Estimated by a model fitted to DFT

Formula & Functional & Remark & Result \\
\hline
Pm-3m MgPd(110) on Im-3m Ta(100) & surrogate r2SCAN+rVV10 & - & work per unit area to separate the interface into two free surfaces 3.14 J/m^2 \\
Pm-3m HoHg(111) with an I4/mcm W2B(101) overlayer & surrogate r2SCAN+rVV10 & - & work per unit area to separate the interface into two free surfaces 3.39 J/m^2 \\
Pnma Ca2Sn(100) with a Pnma Pd3B(110) overlayer & surrogate r2SCAN+rVV10 & this method failed a lab check: work of separation & work per unit area to separate the interface into two free surfaces 2.27 J/m^2 \\
P6/mmm LaZn5(0001) with an Im-3m Ta(110) overlayer & surrogate r2SCAN+rVV10 & - & work per unit area to separate the interface into two free surfaces 3.72 J/m^2 \\
C2/c LuNbO4(22-1) with a P-62m Pd2Si(0001) overlayer & surrogate r2SCAN+rVV10 & this method failed a lab check: work of separation & work per unit area to separate the interface into two free surfaces 1.03 J/m^2 \\
Cmcm NbB(111) with a Pmmn Cu3Sn(100) overlayer & surrogate r2SCAN+rVV10 & - & work per unit area to separate the interface into two free surfaces 3.21 J/m^2 \\
Fd-3m YPt2(111) with a P63/mmc Lu(0001) overlayer & surrogate r2SCAN+rVV10 & - & work per unit area to separate the interface into two free surfaces 4.18 J/m^2 \\
C2/m NbAs2(10-1) with a Ccce AuSn4(001) overlayer & surrogate r2SCAN+rVV10 & - & work per unit area to separate the interface into two free surfaces 1.19 J/m^2 \\
Pm-3m TmMg(110) with an I4/mcm CoSn2(101) overlayer & surrogate r2SCAN+rVV10 & - & work per unit area to separate the interface into two free surfaces 2.4 J/m^2 \\
I4/mcm Ba3SiO5(112) with a Fm-3m Co(100) overlayer & surrogate r2SCAN+rVV10 & this method failed a lab check: work of separation & work per unit area to separate the interface into two free surfaces 0.32 J/m^2 \\
P63/mmc BaNiO3(10-10) with a Cmcm MgTi2O5(001) overlayer & surrogate r2SCAN+rVV10 & - & work per unit area to separate the interface into two free surfaces 0.91 J/m^2 \\
P42/mnm GeO2(110) with a Ccce AuSn4(001) overlayer & surrogate r2SCAN+rVV10 & this method failed a lab check: work of separation & work per unit area to separate the interface into two free surfaces 0.74 J/m^2 \\
P42/n Hf3Ge(100) with a Pnma Pd3B(001) overlayer & surrogate r2SCAN+rVV10 & - & work per unit area to separate the interface into two free surfaces 4.17 J/m^2 \\
Fm-3m HfO2(110) with a Pm-3m NdZn(111) overlayer & surrogate r2SCAN+rVV10 & this method failed a lab check: work of separation & work per unit area to separate the interface into two free surfaces 1.59 J/m^2 \\
Fd-3m C(111) with a R-3m KPrTe2(0001) overlayer & surrogate r2SCAN+rVV10 & - & work per unit area to separate the interface into two free surfaces 0.98 J/m^2 \\
Pm-3m NiAl(110) with an Im-3m W(110) overlayer & surrogate r2SCAN+rVV10 & - & work per unit area to separate the interface into two free surfaces 4.57 J/m^2 \\
Im-3m Li(100) on Fm-3m Li3Sb(100) & surrogate r2SCAN+rVV10 & this method failed a lab check: work of separation & work per unit area to separate the interface into two free surfaces 1.03 J/m^2 \\
Im-3m Cs(110) on C2/c Cu6Sn5(001) & surrogate r2SCAN+rVV10 & - & work per unit area to separate the interface into two free surfaces 1.05 J/m^2 \\
P42/mnm CoF2(110) on R-3m CuInO2(01-12) & surrogate r2SCAN+rVV10 & - & work per unit area to separate the interface into two free surfaces 0.78 J/m^2 \\
Pm-3m LaSn3(110) on Pnnm InS(100) & surrogate r2SCAN+rVV10 & this method failed a lab check: work of separation & work per unit area to separate the interface into two free surfaces 1.01 J/m^2 \\
Al(001)/Na2O(110) & surrogate r2SCAN+rVV10 & this method failed a lab check: a work of adhesion's change between two substrates & reversible work per unit area to separate the interface into two free surfaces 1.52 J/m^2 \\
Co(0001)/YSi(111) & surrogate r2SCAN+rVV10 & this method has passed no lab check, and failed one on pairs that react & reversible work per unit area to separate the interface into two free surfaces 3.08 J/m^2 \\
Fm-3m ZrO2(110) with a P21/c SrBiO3(010) overlayer & surrogate r2SCAN+rVV10 & - & work per unit area to separate the interface into two free surfaces 1.87 J/m^2 \\
P63/mmc Tl(10-11) with a P63/mmc Ru(0001) overlayer & surrogate r2SCAN+rVV10 & - & work per unit area to separate the interface into two free surfaces 2.35 J/m^2 \\